{"compound": "KNbSe₃", "space_group": "P2₁/c, no. 14", "method": "ML-DFT-HSE06", "electronic contribution to the dielectric constant": 7.95}